crystal  space group  case  functional  remark  result
Te-Se-Ge-In glass (28 at.% Se, 23 at.% Ge and 10 at.% In, balance Te)  -  -  ML-r²SCAN+rVV10  a learned potential made the glass  tensile modulus 22.3 GPa
silver  -  dilute Se impurity  ML-r2SCAN  -  solution energy relative to the elemental solute 0.14 eV
Zr2GeO6  C2221  -  ML-PBE0  -  electronic contribution to the dielectric constant 4.05
Al2SnO(BO3)2  R32, No. 155  -  ML-r2SCAN  -  effective mass (holes) 4.7 mₑ
RbSrScIn2Te5  P-1, No. 2  -  ML-r²SCAN+rVV10  -  bulk elastic modulus 26.4 GPa
Cs2KYH4F2  I4/mmm, No. 139  -  ML-HSE06  -  estimated band gap 3.66 eV
Sr5Pd2In  I4/mcm, No. 140  -  ML-r2SCAN  -  bulk elastic modulus 28.7 GPa
fcc Au(111)/cubic CuI(111)B contact, lattice match 3  -  -  ML-r²SCAN+rVV10 with HSE06 band edges  this method failed a lab check  barrier height ΦBn 1.99 eV
titanium aluminum silicon oxide glass (Ti0.65Al0.19Si0.16O1.905)  -  -  ML-r²SCAN+rVV10  a learned potential made the glass  tensile modulus 114 GPa
amorphous Hf65Pd35 oxide  -  -  ML-r²SCAN+rVV10  a learned potential made the glass  tensile modulus 121 GPa
InSe(0001) (P6_3/mmc)/hexagonal LaBr3(10-11) interface  -  -  ML-r²SCAN+rVV10 with HSE06 band edges  -  valence band offset Ev(InSe) − Ev(LaBr3) 2.02 eV
MgPd8Cu2  C2/m, No. 12  (11-1) surface plane  ML-RPBE  -  DFT-RPBE adsorption energy E_ads of O 1.02 eV
ThCdAsN  R-3m, No. 166  (01-12) surface plane, from the bulk band edges  ML-HSE06  -  VBM depth below vacuum 4.27 eV
YFeC2  Cc, No. 9  Fe_Y–Y_Fe double antisite, charge: 0  ML-r2SCAN  -  formation energy of a close antisite pair 6.20 eV
gallium  Pm-3n, No. 223  dilute Te impurity  ML-r2SCAN  -  solution energy relative to the elemental solute 0.70 eV
NaCrP2Se6  C2, No. 5  at 300 K  ML-r²SCAN+rVV10  -  lattice thermal conductivity without isotope scattering 1.29 W m⁻¹ K⁻¹
Er5Si3 on AlSb(001)  -  -  ML-r²SCAN with HSE06 band edges  this method failed a lab check; 4f levels left out  barrier height ΦBn 0.68 eV
LaGe3N5  Pna2_1, No. 33  -  ML-HSE06  -  estimated band gap 3.85 eV
Pm-3n V3Sb(110) on F-43m ZnTe(110)  -  -  ML-r²SCAN+rVV10 with HSE06 band edges  this method failed a lab check  barrier height ΦBn 0.89 eV
R-3 NiTiO3(0001) on I-42d MgGeAs2(001)  -  -  ML-r²SCAN+rVV10 with HSE06 band edges  -  valence band offset Ev(NiTiO3) − Ev(MgGeAs2) -2.39 eV
Ca7Au3  Pbca, No. 61  (001) surface plane  ML-r2SCAN  -  surface energy γ 0.58 J/m2
Ta2AlC on Ge(110)  -  -  ML-r²SCAN with HSE06 band edges  this method failed a lab check  barrier height ΦBn 0.36 eV
R-3m PdCoO2(0001) on Ia-3 Lu2O3(100)  -  -  ML-r²SCAN+rVV10 with HSE06 band edges  this method failed a lab check  barrier height ΦBn 2.53 eV
YMn4Sn  F-43m, No. 216  (331) surface plane  ML-PBEsol  -  vacuum work function 3.74 eV
hexagonal BN(0001) on top of cubic CdF2(111)  -  -  ML-r²SCAN+rVV10  this method failed a lab check  work of separation (WoS) 0.37 J/m2
Ba2ZrSnSi2O10  P21/c  -  ML-HSE06  -  static dielectric constant 13.0
Hf2TiNi3  Pmmn  -  ML-PBEsol + SOC  -  electron-phonon resistivity at 300 K 56 uOhm cm
amorphous Ba46Si36Al18 oxynitride with 6% N  -  -  ML-r²SCAN+rVV10  a learned potential made the glass  formation energy -3.10 eV atom⁻¹
Mo-Nb-Ti glass (22 at.% Nb and 11 at.% Ti, balance Mo)  -  -  ML-r2SCAN  a learned potential made the glass; the modulus is about 15% above a fully relaxed glass's  tensile modulus 137 GPa
Si-C-W-H glass (27 at.% C, 20 at.% W and 20 at.% H, balance Si, density 2.807 g/cm³)  -  -  ML-r²SCAN+rVV10  a learned potential made the glass  tensile modulus 256 GPa
Sc3HfN4  C2/m, No. 12  -  ML-r2SCAN  -  bulk elastic modulus 229 GPa
ZnNiHfO4  Imma, No. 74  -  ML-r²SCAN+U  -  bulk elastic modulus 170 GPa